Surrogate-model predictions

| crystal | method | remark | work of separation [J/m²] |
|---|---|---|---|
| Sr2Nb2O7 (010)/cubic PbTiO3 (110) interface | ML-predicted r²SCAN+rVV10 | - | 1.1 |
| VN (100)/TmOI (001) interface | ML-predicted r²SCAN+rVV10 | this method failed a lab check: work of separation | 0.45 |
| Ti2N (110)/RbTmS2 (0001) interface | ML-predicted r²SCAN+rVV10 | this method failed a lab check: work of separation | 1.16 |
| Pt2Si (112)/AgBr (110) interface | ML-predicted r²SCAN+rVV10 | this method failed a lab check: work of separation | 1.29 |
| WB2 (0001)/Nb3Ge (100) interface | ML-predicted r²SCAN+rVV10 | - | 4.87 |
| P-3m1 Co2AlSi2(0001) on Im-3m Cs(110) | ML-predicted r²SCAN+rVV10 | - | 1.1 |
| TiW (110) [bcc (110)]/cubic CdSe (110) interface | ML-predicted r²SCAN+rVV10 | this method failed a lab check: work of separation | 2.22 |
| Hf (0001)/corundum-type Al2O3 (01−12) stack | ML-predicted r²SCAN+rVV10 | this method failed a lab check: a work of adhesion's change between two substrates | 2.25 |
| P-421m BaSe3(100) on R3m InGaZnO4(11-20) | ML-predicted r²SCAN+rVV10 | - | 0.84 |
| Ti3InN (100)/NiSi2 (110) interface | ML-predicted r²SCAN+rVV10 | - | 3 |
| PtSb (10-10)/ZnGeAs2 (101) interface | ML-predicted r²SCAN+rVV10 | this method failed a lab check: work of separation | 0.66 |
| Al (111)/Cs2ZrCl6 (110) interface | ML-predicted r²SCAN+rVV10 | this method failed a lab check: work of separation | 0.2 |
| PrHg (111)/SrMg2N2 (0001) interface | ML-predicted r²SCAN+rVV10 | this method failed a lab check: work of separation | 1.34 |
| CoAl (110)/PdCoO2 (01−12) stack | ML-predicted r²SCAN+rVV10 | this method has passed no lab check, and failed one on pairs that react | 2.67 |
| NiSb2 (010)/hexagonal GaN (11-20) interface | ML-predicted r²SCAN+rVV10 | this method failed a lab check: work of separation | 0.79 |
| I41/amd Mo2N(001) on Im-3m Na(111) | ML-predicted r²SCAN+rVV10 | - | 1.16 |